A fitted model's guesses

When the IrTe2/Si(111) interface, with interfacial As is calculated with ML-DFT-r2SCAN, the interface energy is 0.15 J/m².
We ran ML-DFT-r2SCAN on Tm2BaO4 in Pnma (remark: without LO-TO splitting) and found that its highest zone-center phonon is 588 cm⁻¹.
We ran ML-r2SCAN+U on Mo2CuAlO5 in Pm-3m and found that its bulk modulus is 204 GPa.
We ran ML-r2SCAN with HSE06 band edges on a V_Ag center in CuAgAsO4 in I-4 (remark: further charges may be stable) and found that its transition level above valence band (0/-1) is 0.80 eV.
We ran ML-DFT-HSE06 on amorphous silicon magnesium yttrium strontium oxide (Mg/(Si+Mg+Y+Sr) = 0.14, Y/(Si+Mg+Y+Sr) = 0.08, Sr/(Si+Mg+Y+Sr) = 0.04) (remark: a learned potential made the glass) and found that its estimated gap with tail states is 5.71 eV.
When SnCuNiMg2Sb in R3m is calculated with ML-r2SCAN+rVV10, the estimated band gap is 0.00 eV.
We ran ML-r2SCAN+rVV10 on amorphous Sb67Hf24Ga9 oxide (remark: a learned potential made the glass) and found that its Young's modulus is 97 GPa.
We ran ML-DFT-r2SCAN on CoTi2Al4 in R-3m and found that its phonon-limited resistivity at 300 K is 38.8 μΩ cm.
When MoNb2Ga in P4/mmm is calculated with ML-DFT-r2SCAN, the plasma frequency is 4.41 eV.
When GaAs/In0.1875Al0.8125As0.5625P0.4375 on GaAs(001) is calculated with ML-HSE06 + SOC (remark: this method failed a lab check), the electron barrier from the first layer into the second is 0.06 eV.
When ScNaSi2O6(11-1) in C2/c is calculated with ML-DFT-r2SCAN, the surface energy is 1.20 J/m².
When N2H8MgF4(100) in P2_1/c is calculated with ML-r2SCAN+rVV10, the ionization energy is 7.85 eV.
When amorphous SiS (atomic ratio Si:S = 10:90) is calculated with an ML model of a learned potential, the density is 1.88 g/cm³.
When amorphous La41Si34B25 oxide is calculated with ML-r2SCAN+rVV10 (remark: a learned potential made the glass), the Young's modulus is 70 GPa.
We ran ML-DFT-r2SCAN on amorphous SiO2/HfO2 with a mixed-oxide dipole layer (75% Te, 25% Sn) (remark: a learned potential made the glass; this method failed a lab check; the HfO2 is largely crystalline) and found that its threshold shift is -0.653 V.
When InZnBS4 in I-4 (at 300 K) is calculated with ML-DFT-r2SCAN, the isotopically pure lattice thermal conductivity is 9.4 W/(m K).